ML estimates (not first-principles results)

[ML-r²SCAN+rVV10] ordered Ba₀.₅Sr₀.₅LaAl₂Zn₂ (P2/m, No. 10): density of states at the Fermi level with spin-orbit coupling = 0.491 per eV per atom